Estimates, from a fitted model

For each compound: ML-estimated volume per atom [Å^3]; ML-estimated Youngs modulus [GPa]
YH6Se2LiO9: 11.21 43.8
WFe3Na12O12: 13.80 63
K2Si2Ni (Cmcm): 25.9 38.6
Lu4Si2Te3O7: 16.51 113
MgP2Se6 (C2/c): 26.1 26.2
Be3Sr2K2F12 (P213): 13.60 57
Al3Dy2Sb2 (C2/m): 23.6 100
V2LaClO9: 14.83 56
FeTe0.53S0.47: 18.76 62
CaTe4Ga2: 31.0 37.6
Mg2O: 12.89 122
PrKP2S6 (P21/c): 23.8 37.2
Ce2Se5Cd2: 27.2 59
Zn5P3BrO12 (P63/m): 12.61 92
V2Rb2CaO7: 17.23 50
InMoAgSeO7: 14.03 60
TaNiAl1.5V0.5: 14.49 227
CuC6ON2Na6I: 18.21 32.0
KErW2O8: 13.02 99
CuPSe2F6: 16.39 22.6
La4Nb5B4: 19.61 117
Bi2AgSe3Br: 26.7 41.2
BaB2P2H14: 11.57 20.7
Li2RbBO3: 12.50 54
BH4C9S2O2: 12.95 14.4
Ni2AlTb4Ge4 (C2/m): 19.35 145
WK2SO6: 16.18 37.5
SrB2H13N3: 9.28 28.8
FeBr3O9: 14.77 44.8
TlSrSbS3: 27.1 39.4
Li6CeC6SNO8: 11.98 56
BeLi2SiS4: 17.70 66